* OsTb4 (space group No. 141), (001) surface: ML-DFT (LDA) work function 3.12 eV
* β-Ga2O3 (001) contacted by HfNi2Si2: ML-DFT-r2SCAN interface energy 0.13 J/m²